Surrogate-model predictions

BeO(0001)A with an Au(111) overlayer by ML-r2SCAN+rVV10 (remark: this method failed a lab check: work of separation) → ideal work of separation (W_sep) 0.59 J m-2
Cu3Au(111)–PbF2(110) (fluorite type) interface by ML-r2SCAN+rVV10 (remark: this method failed a lab check: a work of adhesion's change between two substrates) → separation work 0.51 J m-2
VN(100) with a Ta(100) overlayer by ML-r2SCAN+rVV10 → ideal work of separation (W_sep) 3.57 J m-2
NbO(100) with an AlB2-type YSi2(10-11) overlayer by ML-r2SCAN+rVV10 → ideal work of separation (W_sep) 2.56 J m-2